Estimates for ideal, clean interfaces

{"compound": "PdAs2 (110) grown on tetragonal GeO2 (100)", "method": "surrogate r²SCAN+rVV10", "remark": "this method failed a lab check: work of separation", "W_sep [J m-2]": 0.55}